Machine-learning estimates for known or invented materials (not calculations)

1. MnAuS (C2/m): ML-r2SCAN+rVV10 light transmittance τ<sub>v</sub> of a 10 nm layer 40.0 %
2. ZnAl4 (Fmmm): ML-r2SCAN light transmittance τ<sub>v</sub> of a 10 nm layer 7.35 %
3. Y2MgZr5InGa (R-3m): ML-r2SCAN light transmittance τ<sub>v</sub> of a 10 nm layer 22.8 %
4. tetragonal AgAuYCa (P4mm, tetragonal): ML-r2SCAN light transmittance τ<sub>v</sub> of a 10 nm layer 55.8 %